Formula & Space group & Theory & Remark & top zone-centre optical mode [cm⁻¹] \\
\hline
Ra$_2$SrTi$_3$O$_9$ & Ccce & ML-r2SCAN+U & without LO-TO splitting & 785 \\